{"formula": "(001)-oriented ScOF surface", "sg": "P4/nmm, tetragonal", "case": "from the bulk band edges", "xc": "ML-HSE", "IP [eV]": 9.20}
{"formula": "C₆H₈CdN₆O₆", "sg": "P2₁/c, monoclinic", "xc": "ML-HSE", "estimated band gap E_g [eV]": 5.35}
{"formula": "Cd₂SnSiP₄", "sg": "I4̄, tetragonal", "xc": "ML-r²SCAN", "total (electronic + ionic) dielectric constant": 12.6}
{"formula": "Pb(001)/fluorite-structured BaF₂(110) interface", "xc": "ML-r2SCAN+rVV10 with HSE06 band edges", "Schottky barrier Φ_n [eV]": 4.00}
{"formula": "yttrium cobalt selenide Y₂CoSe₄", "sg": "Fd3̄m, cubic", "xc": "ML-r2SCAN and r2SCAN+rVV10", "total (electronic + ionic) dielectric constant": 14.5}
{"formula": "Co(0001)/Al-terminated 211 MAX-structured Ta₂AlC(0001) interface", "xc": "ML-r2SCAN+rVV10", "remark": "this method failed a lab check", "work of separation W_sep [J/m^2]": 4.13}
{"formula": "CdS", "sg": "P63mc", "case": "Y on Cd's site", "xc": "ML-r2SCAN+rVV10 with HSE06 band edges", "remark": "further charges may be stable", "(+/0) CTL above the VBM [eV]": 2.15}
{"formula": "strontium vanadium oxide Sr₂V₂O₇", "sg": "C2/m, monoclinic", "xc": "ML-HSE", "remark": "without LO-TO splitting", "highest-frequency Γ mode without LO–TO splitting [cm⁻¹]": 963}
{"formula": "bismuth cadmium osmium oxide BiCd₂OsO₆", "sg": "R3, rhombohedral", "xc": "ML-r²SCAN", "formation energy from the elements [eV/atom]": -1.20}
{"formula": "FeTi2S4", "sg": "C2/m", "case": "(20-1) surface", "xc": "ML-r²SCAN", "ΔE_ads(OOH) at the r²SCAN level [eV]": 3.32}
{"formula": "amorphous Y42Zr34Si24 oxide", "xc": "ML-r²SCAN", "remark": "a learned potential made the glass", "total dielectric constant (electronic + ionic)": 16.3}
{"formula": "Na₂Sn₄GeP", "sg": "P6₃, hexagonal", "xc": "ML-r2SCAN+rVV10", "estimated band gap E_g [eV]": 0.49}